A fitted model's guesses (not first-principles results)

We ran ML-r2SCAN on Sc3In3Al2 [Cmcm, no. 63] and found that its highest plasma frequency is 3.02 eV.
When Sr6Au2N [P21/c] is calculated with ML-r2SCAN+rVV10, the highest plasma frequency is 2.22 eV.
We ran ML-r2SCAN on ZnCu7Tc3Sn2P [I4/mmm, no. 139] and found that its highest plasma frequency is 4.49 eV.
When Ba5In [C2/m, no. 12] is calculated with ML-r2SCAN, the highest plasma frequency is 1.96 eV.
When Sc18SnBi3Te2Se15 [C2/m, no. 12] is calculated with ML-r2SCAN+rVV10, the highest plasma frequency is 3.41 eV.
We ran ML-r2SCAN+rVV10 on Tl6GaBi2 [Amm2] and found that its highest plasma frequency is 4.63 eV.
We ran ML-r2SCAN on La8Cu3Ag3Pd2 [Pmm2, no. 25] and found that its highest plasma frequency is 2.95 eV.
When La2BiSb2 [Immm, no. 71] is calculated with ML-r2SCAN+rVV10, the highest plasma frequency is 5.03 eV.
We ran ML-r2SCAN on Ni9FeGe2 [P4/mmm, no. 123] and found that its highest plasma frequency is 2.64 eV.
When Ca3InZn2 [P4/mmm, no. 123] is calculated with ML-r2SCAN, the highest plasma frequency is 5.96 eV.
We ran ML-r2SCAN on Ba2ZrPt7As3 [I-4m2, no. 119] and found that its highest plasma frequency is 3.31 eV.
When Mg2Ga2Tl [P4/mbm, no. 127] is calculated with ML-r2SCAN, the highest plasma frequency is 8.00 eV.
We ran ML-r2SCAN+rVV10 on NiPd3Bi12 [R-3, no. 148] and found that its highest plasma frequency is 4.15 eV.
When BaAu4Ga8 [I4/mmm, no. 139] is calculated with ML-r2SCAN, the highest plasma frequency is 5.36 eV.
When La4Pt2In [Pbam, no. 55] is calculated with ML-r2SCAN, the highest plasma frequency is 2.62 eV.
When Ti2Mg3Ga4 [Cmce, no. 64] is calculated with ML-r2SCAN, the highest plasma frequency is 3.45 eV.
When CaLaNi17 [R3m, no. 160] is calculated with ML-r2SCAN, the highest plasma frequency is 3.31 eV.
When Hg4CdSe5 [I-4, no. 82] is calculated with ML-r2SCAN+rVV10, the highest plasma frequency is 0.73 eV.
We ran ML-r2SCAN on CeIn6Ga2 [P4/mmm, no. 123] and found that its highest plasma frequency is 5.12 eV.
We ran ML-r2SCAN on Mn2RuPt9 [P4/mmm, no. 123] and found that its highest plasma frequency is 4.63 eV.
We ran ML-r2SCAN on V5WRu4 [P4/mmm] and found that its highest plasma frequency is 5.06 eV.
We ran ML-r2SCAN on SY3Co4 [P4/mmm, no. 123] and found that its highest plasma frequency is 2.94 eV.
When La2Ga5Al3 [Ibam, no. 72] is calculated with ML-r2SCAN, the highest plasma frequency is 4.55 eV.
We ran ML-r2SCAN on Mg2Ag6Sn [C2/m, no. 12] and found that its highest plasma frequency is 6.67 eV.